Estimates, from a fitted model

Columns: ML-estimated band gap [eV]; ML-estimated bulk modulus B [GPa]
Rb2Sr0.02H4Ni0.98 2.82 13.3
YFeSe3 0.61 56
Sr2Yb3GdTa4O18 4.00 147
K0.04Rb0.96IO4 3.54 20.0
Na2Te6Al2Sn 1.31 17.4
Os0.01TePb0.99 0.30 41.0
BiAs2CuSe6 0.93 33.3
Li2CdSiSe4 [Pmn21] 2.82 42.5
Cs3Na3Al2P4 1.86 25.7
Al2W5S4.8O11.2 1.90 67
Cs4BiAs2.91Br0.09Se7 1.18 16.4
SbSe2PCl6 2.51 10.9
MgIn4Sb4Se [R3m] 0.54 45.8
SrNb2P2O11 [Cm] 3.43 65
Ba4Re2NiO12 2.19 116
K0.06Na0.94NbS3 1.44 40.6
ErP0.92As0.08O4 [No. 141] 7.97 155
HgBi2Se4 0.60 43.3
Sr1.7Ba0.3YNbO6 3.94 138
Nd4(GeSe4)3 1.52 50
Rb3Dy2Br9 4.77 14.9
Be3P5H13O22 7.70 31.9
NaLuSe2O8 4.84 75
Zn0.4Mn2.6O4 2.20 183
CuOTbTe 2.15 82
Bi3S4 1.10 37.9
CsTe3PO 1.46 12.7
CuGa0.36Cr0.64O2 2.93 165
Al2SnBr8 3.95 10.4
Ti0.6Re0.4O2 0.65 213
Tl6Zn3In4S12 2.32 29.7
Lu1.96Yb0.04O3 5.67 157